Estimated by a model fitted to DFT

compound, space group, case, functional, "association energy (As_La^0 + Ta_La^2+ -> (As_La-Ta_La)^2+, energy released on pairing) [eV]"
hexagonal La2O3, P-3m1, As on La's site next to Ta on La's site, ML-HSE06, 0.58